Properties predicted by machine learning for known or invented materials

With ML-r2SCAN+U, we obtain for monoclinic V8Sn4P9O41 [No. 14] (at a temperature of 300 K) a monoisotopic lattice thermal conductivity of 2.10 W/m·K.